ML-r2SCAN predicts that orthorhombic La<sub>2</sub>PtAuZn<sub>4</sub> [Amm2] has a heat of formation of -0.66 eV atom⁻¹.
ML-r2SCAN predicts that the (110) surface of Sr32Zn3Ga21RuRh7 [P4/mmm] has a vacuum work function of 2.71 eV.
ML-r2SCAN predicts that the (114) surface of ThZn2Pd5 [I4/mmm] has a *CH<sub>3</sub> adsorption energy ΔE from r2SCAN of 0.49 eV.
ML-r²SCAN with HSE06's shift gives amorphous Hf87Ni13 oxide (remark: a learned potential made the glass; this method failed a lab check) a predicted Tauc optical gap of 4.88 eV.
ML-r²SCAN+rVV10 with HSE06 band edges predicts that BaAl<sub>2</sub>O<sub>4</sub>(10-10) [P6<sub>3</sub>22] on In<sub>2</sub>O<sub>3</sub>(110) [Ia-3] has a valence band offset (film relative to the substrate) of -0.20 eV.
ML-r2SCAN gives Si<sub>22.5</sub>La<sub>15.6</sub>O<sub>48.9</sub>N<sub>13</sub> glass (remark: a learned potential made the glass) a predicted band gap including tail states of 3.49 eV.
ML-r2SCAN gives the tetragonal Zr<sub>2</sub>S(001) surface [I4/mmm] a surface energy γ of 0.94 J m⁻².
ML-r²SCAN+rVV10 gives monolayer PbI2 on TiN(110) a W<sub>ad</sub> (unrelaxed) of 1.61 J m⁻².
ML-HSE06 + SOC predicts that MgS/InAs on InP(001) (remark: this method failed a lab check) has a conduction band offset (second layer relative to the first layer) of -1.35 eV.
ML-r2SCAN predicts that monoclinic Mg<sub>3</sub>Ti<sub>2</sub>Ga<sub>9</sub>Cu<sub>3</sub>Tc<sub>4</sub> [P2/m] has a bulk modulus of 129 GPa.
ML-r²SCAN+rVV10 gives the tetragonal ordered CsGa<sub>0.5</sub>Al<sub>0.5</sub>Te<sub>2</sub>(110) surface [I-42m] an IP of 3.12 eV.
ML-r²SCAN with HSE06 band edges gives substitutional Cl on the O site (Cl<sub>O</sub>) in tetragonal Cs<sub>2</sub>SrP<sub>4</sub>O<sub>12</sub> [I-4] (remark: further charges may be stable) an ε(0/-) − E<sub>v</sub> of 4.39 eV.